{"compound": "Li4GeO4", "space_group": "Cmcm", "system": "N on O's site, in the growth that favours it most", "method": "ML-r2SCAN with HSE06 band edges", "remark": "further charges may be stable", "formation energy with the Fermi level at midgap [eV]": 2.6}
{"compound": "film of R-3c Al2O3(01-12) on Pm-3m ScAl3(111)", "method": "ML-r2SCAN+rVV10", "remark": "this method failed a lab check", "ideal work of separation [J/m²]": 1.5}
{"compound": "AlGaSb (Al fraction 0.625)/In0.1875Al0.8125P0.25Sb0.75 interface, pseudomorphic on GaSb(001)", "method": "ML-HSE06+SOC", "remark": "this method failed a lab check", "electron barrier from Al0.625Ga0.375Sb into In0.1875Al0.8125P0.25Sb0.75 [eV]": -0.2}
{"compound": "CuAuS2", "space_group": "R-3m, no. 166", "method": "ML-r²SCAN", "remark": "without LO-TO splitting", "ω_max(Γ) [cm-1]": 412}